Surrogate-model predictions for known or invented materials (not first-principles results)

Q: What does ML-r2SCAN+rVV10 give for Bi₂O₂(SO₄) in Pnma (at a temperature of 300 K)?
A: The isotopically pure lattice thermal conductivity is 1.27 W/(m K).

Q: What does ML-r2SCAN+rVV10 give for the (103) surface of LiCuZnSnSe4 in I-4?
A: The surface energy is 0.61 J/m².

Q: What does ML-r2SCAN+rVV10 give for a (013)-oriented C₁₅H₁₀ClFO₂S surface in P1̄?
A: The surface energy is 0.11 J/m².

Task: estimate the ML-r2SCAN+rVV10 result for Sn₃MoO₆ in C2/c.
Answer: energy of formation -1.71 eV per atom

Task: estimate the ML-r2SCAN+rVV10 result for As₆Se₅ in P1.
Answer: shear modulus 7.3 GPa

Task: estimate the ML-r2SCAN+rVV10 result for Pm-3m YMg(100) on F-43m GaP(100) (remark: this method failed a lab check).
Answer: work of separation 3.31 J/m²

Q: What does ML-DFT-r2SCAN give for La2Nb2O7F2 in C2/m?
A: The static permittivity is 30.1.

Q: What does ML-HSE06 + SOC give for the Al₀.₁₂₅Ga₀.₈₇₅Sb/In₀.₀₆₂₅Al₀.₉₃₇₅Sb heterojunction (substrate: GaSb(001)) (remark: this method failed a lab check)?
A: The electron barrier from the first layer into the second is 0.35 eV.